Learned estimates of DFT results for known or invented materials

| formula | symmetry | theory | valence-band separation Ev1 − Ev2 [eV] |
|---|---|---|---|
| NaRb2H3 | #15 | ML-r2SCAN+rVV10 | 0.007 |
| GdBiWO6 | C2/c | ML-r2SCAN | 0.657 |
| Ge7H5NO5 | #2 | ML-r2SCAN+rVV10 | 0.225 |
| CrIBrO2 | #99 | ML-r2SCAN+rVV10 | 0.050 |